Machine-learning estimates for materials that may not exist:

ML-r2SCAN meta-GGA gives TcO3 (Pm-3m) an elastic constant C11 of 518 GPa.

ML-r2SCAN meta-GGA predicts that In1 Mg5 Pd6 (Immm) has an elastic constant C11 of 165 GPa.

ML-r2SCAN meta-GGA predicts that Ca4 F1 Ni1 O12 P3 (P63) has an elastic constant C11 of 156 GPa.

ML-r2SCAN meta-GGA gives B2 Ca1 Cr1 Rh1 (I-4m2) an elastic constant C11 of 238 GPa.

ML-r2SCAN meta-GGA gives Ag1 As3 La2 Zn4 (P-4m2) an elastic constant C11 of 122 GPa.

ML-r2SCAN meta-GGA predicts that Sc3NiPt2 (P-3m1) has an elastic constant C11 of 200 GPa.

ML-r2SCAN meta-GGA predicts that SrCaSi2O6 (Pmn21) has an elastic constant C11 of 186 GPa.

ML-r2SCAN+rVV10 predicts that ordered W0.5Mo0.5Te0.5SeS0.5 (P3m1) has an elastic constant C11 of 189 GPa.

ML-r2SCAN meta-GGA gives Al2 Ni3 V2 (R-3m) an elastic constant C11 of 295 GPa.

ML-r2SCAN meta-GGA gives Eu1 O6 Sr2 Ta1 (R-3) an elastic constant C11 of 236 GPa.

ML-r2SCAN meta-GGA gives Al1 O3 Rh1 (R-3) an elastic constant C11 of 441 GPa.

ML-r2SCAN meta-GGA gives Al2 Au4 La1 Li1 (R-3m) an elastic constant C11 of 161 GPa.

ML-r2SCAN meta-GGA predicts that Ca1 O12 P4 Zn1 (C2/c) has an elastic constant C11 of 97 GPa.

ML-r2SCAN meta-GGA gives Ir1 P2 Rh1 Sr1 (I-4m2) an elastic constant C11 of 220 GPa.

ML-r2SCAN+rVV10 gives Ge2 Hf1 Se4 Te7 Ti2 (P21/m) an elastic constant C11 of 63 GPa.

ML-r2SCAN meta-GGA predicts that YZn4As2 (P42/mnm) has an elastic constant C11 of 119 GPa.

ML-r2SCAN+rVV10 predicts that Ac4 Ga2 N5 P1 (C2/c) has an elastic constant C11 of 167 GPa.

ML-r2SCAN meta-GGA predicts that Ag1 F6 Zn2 (C2/m) has an elastic constant C11 of 110 GPa.

ML-r2SCAN meta-GGA predicts that Ga1 La1 O8 V2 (P-3m1) has an elastic constant C11 of 172 GPa.

ML-r2SCAN meta-GGA gives GaSrNiSi3 (I4mm) an elastic constant C11 of 150 GPa.

ML-r2SCAN meta-GGA gives Mg1 O3 Ti1 (R-3c) an elastic constant C11 of 388 GPa.

ML-r2SCAN meta-GGA gives ordered Zr0.5Ti0.5NiV (Pm) an elastic constant C11 of 230 GPa.

ML-r2SCAN meta-GGA gives Sc8AlGa3P3S (Cm) an elastic constant C11 of 153 GPa.

ML-r2SCAN meta-GGA gives In1 Pt2 Rh1 Y1 Zr2 (P2/m) an elastic constant C11 of 194 GPa.